These calculated values have been blurred a little, so none is exact

[approximate hybrid DFT (HSE06)] ordered Hf0.5Zr0.5O2 [No. 7], lanthanum-tantalum pair (La_Zr–Ta_Hf), ordered alloy phase (remark: some electrons of La_Zr–Ta_Hf(-4) may be the host's own; some electrons of Ta_Hf(-4) may be the host's own): association energy (energy released on pairing) for Fermi energy at the conduction band edge = -0.18 eV
[approximate hybrid DFT (HSE06)] α-aluminum(III) oxide, gallium-nitrogen pair (Ga_Al–N_O): association energy (energy released on pairing) for Ga_Al^{×} + N_O^{×} → (Ga_Al-N_O)^{×} = -0.04 eV
[approximate hybrid DFT (HSE06)] C-type yttrium sesquioxide, vacancy-hydrogen pair (V_O–H_i): association energy (energy released on pairing) for V_O′ + H_i′ → (V_O-H_i)′′ = 0.1 eV
[approximate hybrid DFT (HSE06)] wurtzite gallium mononitride, magnesium-manganese pair (Mg_Ga–Mn_Ga): association energy (energy released on pairing) for Mg_Ga′ + Mn_Ga^{•} → (Mg_Ga-Mn_Ga)^{×} = 0.83 eV
[approximate hybrid DFT (HSE06)] CaF2 [Fm-3m], Na on Ca's site next to Y on Ca's site (remark: the host may rearrange around Na_Ca–Y_Ca(-2); the host may rearrange around Y_Ca(-1)): association energy (energy released on pairing) for Na_Ca′ + Y_Ca′ → (Na_Ca-Y_Ca)′′ = -0.16 eV
[approximate hybrid DFT (HSE06)] red copper oxide [No. 224], chlorine-nitrogen pair (Cl_O–N_O) (remark: Cl_O–N_O can rearrange into a lower defect): association energy (energy released on pairing) for Fermi energy at mid-gap = 1.13 eV
[approximate hybrid DFT (HSE06)] wurtzite aluminium nitride [No. 186], beryllium-yttrium pair (Be_Al–Y_Al): association energy (energy released on pairing) for Be_Al′ + Y_Al^{×} → (Be_Al-Y_Al)′ = -0.35 eV
[approximate hybrid DFT (HSE06)] α-SnO [P4/nmm], K on Sn's site next to K on Sn's site: association energy (energy released on pairing) for neutral defects = 0.09 eV
[approximate hybrid DFT (HSE06)] cubic scandium sesquioxide [No. 206], vacancy-vacancy pair (V_O–V_Sc): association energy (energy released on pairing) for neutral defects = 5.65 eV
[approximate hybrid DFT (HSE06)] 4H-carborundum [No. 186], carbon-carbon pair (C_Si–C_Si): association energy (energy released on pairing) for Fermi energy at the conduction band edge = -0.11 eV
[approximate hybrid DFT (HSE06)] hafnon (hafnium(IV) silicate), titanium-vacancy pair (Ti_Hf–V_Hf): association energy (energy released on pairing) for Ti_Hf^{×} + V_Hf′′ → (Ti_Hf-V_Hf)′′ = 0.3 eV
[approximate hybrid DFT (HSE06)] diamond cubic elemental silicon [No. 227], zinc-zinc pair (Zn_Si–Zn_Si): association energy (energy released on pairing) for Zn_Si^{×} + Zn_Si^{•} → (Zn_Si-Zn_Si)^{•} = 2.15 eV
[approximate hybrid DFT (HSE06)] monoclinic hafnium(IV) oxide [No. 14], fluorine-vacancy pair (F_O–V_O): association energy (energy released on pairing) for F_O^{×} + V_O′′ → (F_O-V_O)′′ = 0.48 eV
[approximate hybrid DFT (HSE06)] bromellite (beryllium monoxide), lithium-vacancy pair (Li_Be–V_O) (remark: Li_Be–v_O(-3) is lower with its parts further apart): association energy (energy released on pairing) for Li_Be′ + V_O′′ → (Li_Be-V_O)′′′ = -0.85 eV
[approximate hybrid DFT (HSE06)] bixbyite diindium trioxide, zirconium-hydrogen pair (Zr_In–H_i): association energy (energy released on pairing) for Fermi level at the host's own trapped hole's level = -0.48 eV
[approximate hybrid DFT (HSE06)] zinc telluride [No. 216], aluminum-phosphorus pair (Al_Zn–P_Te): association energy (energy released on pairing) for Fermi energy at the valence band edge = 0.77 eV
[approximate hybrid DFT (HSE06)] zinc-blende Si0.5Ge0.5, arsenic-oxygen pair (As_Si–O_i), ordered alloy phase (remark: As_Si–O_i(+1) can rearrange into a lower defect): association energy (energy released on pairing) for Fermi energy at the conduction band edge = -0.05 eV
[approximate hybrid DFT (HSE06)] β-gallium sesquioxide [No. 12], lithium-nitrogen pair (Li_Ga–N_O) (remark: Li_Ga–N_O(+5) has rearranged away from the named sites; the host may rearrange around Li_Ga–N_O(+5); Li_Ga–N_O(+5) may not be converged): association energy (energy released on pairing) for Li_Ga^{•} + N_O^{••••} → (Li_Ga-N_O)^{•••••} = 3.83 eV
[approximate hybrid DFT (HSE06)] alpha-quartz silicon(IV) oxide [No. 154], aluminum-aluminum pair (Al_Si–Al_Si): association energy (energy released on pairing) for Al_Si′ + Al_Si^{×} → (Al_Si-Al_Si)′ = 0.54 eV
[approximate hybrid DFT (HSE06)] carbon [No. 227], phosphorus-silicon pair (P_C–Si_C): association energy (energy released on pairing) for P_C^{×} + Si_C^{×} + e⁻ → (P_C-Si_C)′ = -1.06 eV
[approximate hybrid DFT (HSE06)] h-BN [P63/mmc], Al on B's site next to a vacancy of N: association energy (energy released on pairing) for neutral defects = 3.16 eV
[approximate hybrid DFT (HSE06)] beta-Si3N4 [P63/m], B on Si's site next to C on N's site: association energy (energy released on pairing) for Fermi energy at the conduction band edge = -0.7 eV
[approximate hybrid DFT (HSE06)] hexagonal lanthanum sesquioxide [No. 164], zirconium-oxygen pair (Zr_La–O_i): association energy (energy released on pairing) for Fermi energy at mid-gap = 1.26 eV
[approximate hybrid DFT (HSE06)] indium gallium zinc oxide [No. 10], silicon-fluorine pair (Si_Ga–F_i), ordered alloy phase (remark: Si_Ga–F_i(+2) can rearrange into a lower defect; Si_Ga–F_i can rearrange into a lower defect; the host may rearrange around Si_Ga–F_i(+2); F_i(+1) can rearrange into a lower defect; F_i can rearrange into a lower defect): association energy (energy released on pairing) for Si_Ga^{•} + F_i^{•} → (Si_Ga-F_i)^{••} = -0.47 eV
[approximate hybrid DFT (HSE06)] magnesium monoxide [No. 225], fluorine-vacancy pair (F_O–V_Mg): association energy (energy released on pairing) for F_O^{•} + V_Mg′ → (F_O-V_Mg)^{×} = 1.32 eV
[approximate hybrid DFT (HSE06)] zinc-blende cadmium(II) telluride, silver-arsenic pair (Ag_Cd–As_Te): association energy (energy released on pairing) for Fermi energy at mid-gap = -0.14 eV
[approximate hybrid DFT (HSE06)] monoclinic zirconium(IV) oxide, aluminum-magnesium pair (Al_Zr–Mg_Zr) (remark: the host may rearrange around Al_Zr–Mg_Zr(0)): association energy (energy released on pairing) for neutral defects = 1.21 eV